Estimates, from a fitted model

Columns: ML-estimated fusion temperature [K]; ML-estimated thermal conductivity [W/mK]; ML-estimated Young's modulus [GPa]
H1 Se3 Tl3 is 560 0.38 18
chromium lead germanide (CrPbGe) is 890 5.6 67
cubic CrS₃ (chromium trisulfide) (#221) is 1100 5.5 100
As2 Cu2 S6 Sn1 is 790 1.1 50
potassium barium oxide (KBaO₃) is 1200 1.3 50
rubidium bismuth oxide (Rb₃Bi₇O₁₂) is 1000 1.2 46
F₂ is 78 2.3 9
LuTl is 1500 24 53